Estimated by a model fitted to DFT

{"compound": "P42/mnm MoO2(001) on Fm-3m ZrC(100)", "method": "surrogate r2SCAN+rVV10", "work of separation [J/m²]": 2.45}
{"compound": "Fm-3m Pb(100) on P63mc CdS(10-10)", "method": "surrogate r2SCAN+rVV10", "remark": "this method failed a lab check: work of separation", "work of separation [J/m²]": 0.54}
{"compound": "P-3m1 Sc2C(0001) on P63/mmc ZrNi3(10-10)", "method": "surrogate r2SCAN+rVV10", "work of separation [J/m²]": 3.73}
{"compound": "cubic SrO (100)/trigonal SrSb2O6 (10-12) junction", "method": "surrogate r2SCAN+rVV10", "work of separation [J/m²]": 1.15}